Machine-learning estimates, not calculations

Calculations on a complex of Nb incorporated on the Hf sublattice and vanadium at an interstitial site in baddeleyite-type hafnium(IV) oxide with ML-estimated HSE06 (remark: shallow levels aren't counted) yield a charge-state transition level (+/0) referenced to the VBM of 3.88 eV.